Machine-learning estimates, not calculations

α-quartz SiO2 (P3221), As on Si's site next to interstitial Cr by ML-predicted HSE06 (remark: shallow levels aren't counted) => (2+/3+) CTL above the VBM 0.89 eV